Estimates from a network trained on simulations for materials that may not exist (not first-principles results):

We ran ML-DFT-r2SCAN on amorphous SiO2/HfO2 with an oxide layer of 50% Ta and 50% Zr (remark: a learned potential made the glass; this method failed a lab check; the HfO2 is largely crystalline) and found that its threshold shift is -0.116 V. We ran ML-DFT-r2SCAN on amorphous SiO2/HfO2 with an oxide layer of B, at 10.9×10¹⁴ cations/cm² (remark: a learned potential made the glass; this method failed a lab check; the HfO2 is largely crystalline) and found that its threshold shift is -0.140 V. When amorphous SiO2/HfO2 with an oxide layer of 75% Yb and 25% Ta is calculated with ML-DFT-r2SCAN (remark: a learned potential made the glass; this method failed a lab check; the HfO2 is largely crystalline), the threshold shift is -0.171 V. When an amorphous SiO2/HfO2 stack with an oxide layer whose cations are 75% niobium and 25% yttrium is calculated with ML-DFT-r2SCAN (remark: a learned potential made the glass; this method failed a lab check; the HfO2 is largely crystalline), the threshold shift is -0.183 V. We ran ML-DFT-r2SCAN on an amorphous SiO2/HfO2 stack with an oxide layer whose cations are 50% calcium and 50% samarium (remark: a learned potential made the glass; this method failed a lab check; the HfO2 is largely crystalline) and found that its threshold shift is -0.722 V. We ran ML-DFT-r2SCAN on an amorphous SiO2/HfO2 stack with an oxide layer whose cations are 50% zirconium and 50% niobium (remark: a learned potential made the glass; this method failed a lab check; the HfO2 is largely crystalline) and found that its threshold shift is -0.112 V. When an amorphous SiO2/HfO2 stack with an oxide layer whose cations are 75% aluminum and 25% boron is calculated with ML-DFT-r2SCAN (remark: a learned potential made the glass; this method failed a lab check; the HfO2 is largely crystalline), the threshold shift is 0.136 V. When amorphous SiO2/HfO2 with an oxide layer of 50% Ba and 50% Li is calculated with ML-DFT-r2SCAN (remark: a learned potential made the glass; this method failed a lab check; the HfO2 is largely crystalline), the threshold shift is -1.199 V. When an amorphous SiO2/HfO2 stack with an oxide layer whose cations are 75% tantalum and 25% tungsten is calculated with ML-DFT-r2SCAN (remark: a learned potential made the glass; this method failed a lab check; the HfO2 is largely crystalline), the threshold shift is -0.226 V. When an amorphous SiO2/HfO2 stack with an oxide layer whose cations are 75% bismuth and 25% ytterbium is calculated with ML-DFT-r2SCAN (remark: a learned potential made the glass; this method failed a lab check; the HfO2 is largely crystalline), the threshold shift is -0.633 V. We ran ML-DFT-r2SCAN on an amorphous SiO2/HfO2 stack with an oxide layer whose cations are 75% silver and 25% tantalum (remark: a learned potential made the glass; this method failed a lab check; the HfO2 is largely crystalline) and found that its threshold shift is -0.857 V. When an amorphous SiO2/HfO2 stack with an oxide layer whose cations are 75% zirconium and 25% thorium is calculated with ML-DFT-r2SCAN (remark: a learned potential made the glass; this method failed a lab check; the HfO2 is largely crystalline), the threshold shift is -0.177 V. When an amorphous SiO2/HfO2 stack with an oxide layer whose cations are 50% tantalum and 50% thallium is calculated with ML-DFT-r2SCAN (remark: a learned potential made the glass; this method failed a lab check; the HfO2 is largely crystalline), the threshold shift is -0.667 V. We ran ML-DFT-r2SCAN on an amorphous SiO2/HfO2 stack with an oxide layer whose cations are 75% tantalum and 25% vanadium (remark: a learned potential made the glass; this method failed a lab check; the HfO2 is largely crystalline) and found that its threshold shift is -0.285 V. When an amorphous SiO2/HfO2 stack with an oxide layer whose cations are 50% calcium and 50% tantalum is calculated with ML-DFT-r2SCAN (remark: a learned potential made the glass; this method failed a lab check; the HfO2 is largely crystalline), the threshold shift is -0.472 V. We ran ML-DFT-r2SCAN on an amorphous SiO2/HfO2 stack with an oxide layer whose cations are 50% lutetium and 50% yttrium (remark: a learned potential made the glass; this method failed a lab check; the HfO2 is largely crystalline) and found that its threshold shift is -0.312 V. When amorphous SiO2/HfO2 with an oxide layer of 50% Ti and 50% Y is calculated with ML-DFT-r2SCAN (remark: a learned potential made the glass; this method failed a lab check; the HfO2 is largely crystalline), the threshold shift is -0.182 V. When an amorphous SiO2–HfO2 dielectric stack whose Ce–In–O interlayer contains 10.9×10¹⁴ cations per square centimetre (50% Ce and 50% In) is calculated with ML-DFT-r2SCAN (remark: a learned potential made the glass; this method failed a lab check; the HfO2 is largely crystalline), the threshold shift is -0.341 V. When an amorphous SiO2–HfO2 dielectric stack whose Ce–Y–O interlayer contains 3.6×10¹⁴ cations per square centimetre (50% Ce and 50% Y) is calculated with ML-DFT-r2SCAN (remark: a learned potential made the glass; this method failed a lab check; the HfO2 is largely crystalline), the threshold shift is -0.450 V. When an amorphous SiO2/HfO2 stack with an oxide layer whose cations are 75% phosphorus and 25% yttrium is calculated with ML-DFT-r2SCAN (remark: a learned potential made the glass; this method failed a lab check; the HfO2 is largely crystalline), the threshold shift is -0.414 V. We ran ML-DFT-r2SCAN on an amorphous SiO2/HfO2 stack with an oxide layer whose cations are 50% barium and 50% indium (remark: a learned potential made the glass; this method failed a lab check; the HfO2 is largely crystalline) and found that its threshold shift is -0.909 V. When an amorphous SiO2/HfO2 stack with an oxide layer whose cations are 75% strontium and 25% tungsten is calculated with ML-DFT-r2SCAN (remark: a learned potential made the glass; this method failed a lab check; the HfO2 is largely crystalline), the threshold shift is -0.915 V. We ran ML-DFT-r2SCAN on amorphous SiO2/HfO2 with an oxide layer of 75% Li and 25% Sm (remark: a learned potential made the glass; this method failed a lab check; the HfO2 is largely crystalline) and found that its threshold shift is -0.779 V. We ran ML-DFT-r2SCAN on amorphous SiO2/HfO2 with an oxide layer of 50% Ta and 50% W, at 3.6×10¹⁴ cations/cm² (remark: a learned potential made the glass; this method failed a lab check; the HfO2 is largely crystalline) and found that its threshold shift is -0.231 V.